Formula & Space group & Theory & Remark & Result \\
\hline
melt-quenched amorphous Si$_{0.35}$K$_{0.33}$B$_{0.2}$Hf$_{0.12}$O$_{1.405}$ & - & ML-r²SCAN+rVV10 & a learned potential made the glass & tensile modulus 39.0 GPa \\
Ir$_{2}$SO$_{7}$ & Pmn2$_{1}$, orthorhombic & ML-r²SCAN+rVV10 & - & effective mass (holes) 3.4 m₀ \\
amorphous In67Sn30Zn3 oxide & - & ML-r2SCAN meta-GGA & a learned potential made the glass & low-frequency dielectric constant 15.8 \\
Ba0.5Sr0.5HfO3/Y0.5Bi0.5Sc0.25Lu0.75O3 on SrTiO3(001) & - & an ML model of a dielectric-dependent hybrid + SOC & this method failed a lab check & valence-band offset (Ba$_{0.5}$Sr$_{0.5}$HfO$_{3}$ minus Y$_{0.5}$Bi$_{0.5}$Sc$_{0.25}$Lu$_{0.75}$O$_{3}$) -1.60 eV \\